Machine-learning estimates, not calculations

ML-estimated HSE06 predicts that an Al_Zn-P_Zn pair in zinc-blende ZnS has a pair binding energy (Al_Zn[+1] + P_Zn[+1] ⇌ (Al_Zn-P_Zn)[+2], positive means attraction) of -0.24 eV. estimated HSE06 gives an I_O-Si_O pair in hexagonal La₂O₃ [P3̄m1, no. 164] a pair binding energy (I_O[+1] + Si_O[+4] ⇌ (I_O-Si_O)[+5], positive means attraction) of 0.44 eV. ML-HSE06 predicts that a La_Al-P_O pair in α-Al₂O₃ [R3̄c, no. 167] has a pair binding energy (La_Al[0] + P_O[+5] ⇌ (La_Al-P_O)[+5], positive means attraction) of 2.2 eV. estimated HSE06 predicts that Se on Si's site next to interstitial Cu in diamond cubic Si [Fd-3m] has a pair binding energy (E_F = E_v + E_g/2, positive means attraction) of 0.31 eV. estimated HSE06 predicts that a Si_O-Hᵢ pair in monoclinic ZrO₂ [P2₁/c, no. 14] has a pair binding energy (neutral defects, positive means attraction) of 2.9 eV. ML-estimated HSE06 gives a Be_Hf-Y_Hf pair in monoclinic HfO₂ a pair binding energy (Fermi level at the host's own trapped hole's level, positive means attraction) of 1.19 eV. surrogate HSE06 predicts that a Ge_C-Re_C pair in 4H-SiC has a pair binding energy (Ge_C[0] + Re_C[+2] ⇌ (Ge_C-Re_C)[+2], positive means attraction) of 0.18 eV. ML-estimated HSE06 predicts that a Cl_O-P_O pair in anatase TiO₂ has a pair binding energy (neutral defects, positive means attraction) of 1.47 eV. ML-estimated HSE06 predicts that a Ba_Al-O_N pair in AlN has a pair binding energy (Ba_Al[0] + O_N[+1] ⇌ (Ba_Al-O_N)[+1], positive means attraction) of 1.21 eV. ML-predicted HSE06 predicts that C on Ga's site next to La on Ga's site in zinc-blende GaAs [F-43m] has a pair binding energy (p-type limit, E_F = E_v, positive means attraction) of 0.53 eV. ML-HSE06 predicts that N on C's site next to interstitial Cu in C [Fd-3m] has a pair binding energy (n-type limit, E_F = E_c, positive means attraction) of 1.88 eV. surrogate HSE06 predicts that a Sr_Ga-Te_O pair in beta-Ga₂O₃ has a pair binding energy (Sr_Ga[−1] + Te_O[0] ⇌ (Sr_Ga-Te_O)[−1], positive means attraction) of 0.19 eV. estimated HSE06 gives a Ga_O-Re_La pair in rhombohedral perovskite LaAlO₃ a pair binding energy (Ga_O[+3] + Re_La[+1] ⇌ (Ga_O-Re_La)[+4], positive means attraction) of 1.04 eV. surrogate HSE06 predicts that an In_Hf-Si_Hf pair in monoclinic HfZrO₄ [Pc, no. 7] (chemically ordered alloy) has a pair binding energy (neutral defects, positive means attraction) of 0.82 eV. ML-estimated HSE06 gives a C_F-In_Ca pair in α-CaF₂ a pair binding energy (E_F = E_v + E_g/2, positive means attraction) of 1.52 eV. ML-predicted HSE06 gives a C_Mo-La_Mo pair in 2H-MoS₂ [P6₃/mmc, no. 194] a pair binding energy (C_Mo[−1] + La_Mo[−1] ⇌ (C_Mo-La_Mo)[−2], positive means attraction) of 0.75 eV.